According to ML-r²SCAN+rVV10, Sc2GeS5 (Pmmn) (calculated at 300 K) has a lattice thermal conductivity without isotope scattering of 7.0 W m⁻¹ K⁻¹.
According to ML-r²SCAN+rVV10, Mg3Al4Si3Bi2Sb8 (P-1) has a mean κ_lat at 300 K with no phonon–isotope scattering (r2SCAN phonon BTE) of 3.3 W m⁻¹ K⁻¹.
At the ML-r²SCAN+rVV10 level, Sr6Hf3Mg2S2O12 (C2/c) (calculated at 300 K) shows a lattice thermal conductivity without isotope scattering of 2.92 W m⁻¹ K⁻¹.
According to ML-r2SCAN, GdFeO3-type TbGaO3 has a mean κ_lat at 300 K with no phonon–isotope scattering (r2SCAN phonon BTE) of 6.9 W m⁻¹ K⁻¹.
According to ML-r2SCAN, SrCu5O6 (C2/m) (calculated at 300 K) has a lattice thermal conductivity without isotope scattering of 6.2 W m⁻¹ K⁻¹.
According to ML-r²SCAN+U, Ga2LaO4 (Imma) (calculated at 300 K) has a lattice thermal conductivity without isotope scattering of 2.73 W m⁻¹ K⁻¹.
At the ML-r2SCAN level, NiSO4 (Cmcm) shows a mean κ_lat at 300 K with no phonon–isotope scattering (r2SCAN phonon BTE) of 10.5 W m⁻¹ K⁻¹.
According to ML-r2SCAN, Sr4CeHf7O20 (Pc) (calculated at 300 K) has a lattice thermal conductivity without isotope scattering of 3.3 W m⁻¹ K⁻¹.